Surrogate-model predictions

surrogate r2SCAN+rVV10 gives Ti₆Ge₅(110)/Hf(101̄0) a work of separation of 3.98 J m-2.